A fitted model's guesses for known or invented materials:

Compound, Symmetry, Functional, Width of the photon-energy range with hyperbolic dispersion [eV]
Nb2Hg, #62, ML-DFT (r2SCAN), 0.00